# Properties predicted by machine learning for possibly hypothetical materials

With an ML model of a dielectric-dependent hybrid + spin-orbit coupling, we obtain for a PbZrO₃/SrₓPb₁₋ₓSnO₃ (x = 0.5) heterostructure grown on BiSc₀.₇₅In₀.₂₅O₃(001) (remark: this method failed a lab check) a conduction band lineup (second layer measured from the first layer) of -0.5 eV. Calculations on a PbHfO₃/PbTiO₃ heterostructure grown on KNbO₃(001) with an ML model of a dielectric-dependent hybrid + spin-orbit coupling (remark: this method failed a lab check) yield a conduction band lineup (second layer measured from the first layer) of -0.4 eV. With an ML model of a dielectric-dependent hybrid + spin-orbit coupling, we obtain for SrZr0.5Ti0.5O3/KSbO3 on LaScO3(001) (remark: this method failed a lab check) a conduction band lineup (second layer measured from the first layer) of -3.3 eV. With an ML model of a dielectric-dependent hybrid + spin-orbit coupling, we obtain for an AgNbO₃/PbZrO₃ heterostructure grown on NaTa₀.₇₅Sb₀.₂₅O₃(001) (remark: this method failed a lab check) a conduction band lineup (second layer measured from the first layer) of 1.1 eV. With an ML model of a dielectric-dependent hybrid + spin-orbit coupling, we obtain for K0.5Ag0.5NbO3/CaSnO3 on CaTiO3(001) (remark: this method failed a lab check) a conduction band lineup (second layer measured from the first layer) of 1.6 eV. With an ML model of a dielectric-dependent hybrid + spin-orbit coupling, we obtain for a β-Al₀.₂₅In₀.₅Ga₁.₂₅O₃/β-(AlₓIn₁₋ₓ)₂O₃ (x = 0.75) heterostructure grown on β-Ga₂O₃(010) (remark: this method failed a lab check) a conduction band lineup (second layer measured from the first layer) of 1.1 eV. Calculations on a CaₓPb₁₋ₓSnO₃ (x = 0.5)/BaₓPb₁₋ₓHfO₃ (x = 0.5) heterostructure grown on BaSnO₃(001) with an ML model of a dielectric-dependent hybrid + spin-orbit coupling (remark: this method failed a lab check) yield a conduction band lineup (second layer measured from the first layer) of 1.2 eV. Calculations on a β-AlGaO₃/β-AlₓIn₁₋ₓGaO₃ (x = 0.75) heterostructure grown on β-Al₀.₂₅Ga₁.₇₅O₃(010) with an ML model of a dielectric-dependent hybrid + spin-orbit coupling (remark: this method failed a lab check) yield a conduction band lineup (second layer measured from the first layer) of -0.6 eV. With an ML model of a dielectric-dependent hybrid + spin-orbit coupling, we obtain for a La₀.₅Bi₀.₅Al₀.₅Sc₀.₅O₃/SrₓPb₁₋ₓHfO₃ (x = 0.5) heterostructure grown on AgTaO₃(001) (remark: this method failed a lab check) a conduction band lineup (second layer measured from the first layer) of 0.4 eV. With an ML model of a dielectric-dependent hybrid + spin-orbit coupling, we obtain for KTa0.25Nb0.75O3/NaNbO3 on LaAlO3(001) (remark: this method failed a lab check) a conduction band lineup (second layer measured from the first layer) of 0.3 eV. Calculations on SrZr0.75Hf0.25O3/KTaO3 on LSAT(001) with an ML model of a dielectric-dependent hybrid + spin-orbit coupling (remark: this method failed a lab check) yield a conduction band lineup (second layer measured from the first layer) of -2.0 eV. Calculations on a SrTiO₃/AgTaₓNb₁₋ₓO₃ (x = 0.5) heterostructure grown on BiAl₀.₇₅Sc₀.₂₅O₃(001) with an ML model of a dielectric-dependent hybrid + spin-orbit coupling (remark: this method failed a lab check) yield a conduction band lineup (second layer measured from the first layer) of -0.3 eV. Calculations on β-Al0.5Ga1.5O3/β-Al1.25In0.25Ga0.5O3 on β-Al1.25Ga0.75O3(001) with an ML model of a dielectric-dependent hybrid + spin-orbit coupling (remark: this method failed a lab check) yield a conduction band lineup (second layer measured from the first layer) of 0.2 eV. With an ML model of a dielectric-dependent hybrid + spin-orbit coupling, we obtain for SrZr0.5Sn0.5O3/BaSnO3 on SrZrO3(001) (remark: this method failed a lab check) a conduction band lineup (second layer measured from the first layer) of -3.5 eV. Calculations on a NaSbO₃/Ba₀.₅Sr₀.₅Hf₀.₂₅Ti₀.₇₅O₃ heterostructure grown on PbSnO₃(001) with an ML model of a dielectric-dependent hybrid + spin-orbit coupling (remark: this method failed a lab check) yield a conduction band lineup (second layer measured from the first layer) of 1.4 eV. With an ML model of a dielectric-dependent hybrid + spin-orbit coupling, we obtain for a SrHfₓTi₁₋ₓO₃ (x = 0.75)/LaScO₃ heterostructure grown on KTa₀.₅Sb₀.₅O₃(001) (remark: this method failed a lab check) a conduction band lineup (second layer measured from the first layer) of 1.5 eV. Calculations on a La₀.₅Bi₀.₅Al₀.₇₅Sc₀.₂₅O₃/La₀.₅Bi₀.₅Al₀.₂₅Sc₀.₇₅O₃ heterostructure grown on SrTiO₃(001) with an ML model of a dielectric-dependent hybrid + spin-orbit coupling (remark: this method failed a lab check) yield a conduction band lineup (second layer measured from the first layer) of 0.0 eV. With an ML model of a dielectric-dependent hybrid + spin-orbit coupling, we obtain for a KTaO₃/BaSnO₃ heterostructure grown on BaHf₀.₂₅Ti₀.₇₅O₃(001) (remark: this method failed a lab check) a conduction band lineup (second layer measured from the first layer) of -0.6 eV. With an ML model of a dielectric-dependent hybrid + spin-orbit coupling, we obtain for an AgNbO₃/YScO₃ heterostructure grown on SrHf₀.₅Ge₀.₅O₃(001) (remark: this method failed a lab check) a conduction band lineup (second layer measured from the first layer) of 3.6 eV. Calculations on a β-(AlₓGa₁₋ₓ)₂O₃ (x = 0.375)/β-Al₁.₂₅In₀.₂₅Ga₀.₅O₃ heterostructure grown on β-Al₀.₇₅In₀.₅Ga₀.₇₅O₃(−201) with an ML model of a dielectric-dependent hybrid + spin-orbit coupling (remark: this method failed a lab check) yield a conduction band lineup (second layer measured from the first layer) of 0.2 eV. With an ML model of a dielectric-dependent hybrid + spin-orbit coupling, we obtain for a SrSnₓTi₁₋ₓO₃ (x = 0.5)/AgTaO₃ heterostructure grown on SrHfO₃(001) (remark: this method failed a lab check) a conduction band lineup (second layer measured from the first layer) of -0.8 eV. With an ML model of a dielectric-dependent hybrid + spin-orbit coupling, we obtain for a KₓAg₁₋ₓTaO₃ (x = 0.5)/YAlO₃ heterostructure grown on BaHf₀.₂₅Ti₀.₇₅O₃(001) (remark: this method failed a lab check) a conduction band lineup (second layer measured from the first layer) of 2.7 eV. Calculations on a SrHfO₃/CaₓPb₁₋ₓSnO₃ (x = 0.5) heterostructure grown on Ba₀.₅Pb₀.₅TiO₃(001) with an ML model of a dielectric-dependent hybrid + spin-orbit coupling (remark: this method failed a lab check) yield a conduction band lineup (second layer measured from the first layer) of -1.8 eV. With an ML model of a dielectric-dependent hybrid + spin-orbit coupling, we obtain for YAlO3/NaTa0.5Sb0.5O3 on CaSn0.25Ti0.75O3(001) (remark: this method failed a lab check) a conduction band lineup (second layer measured from the first layer) of -2.0 eV.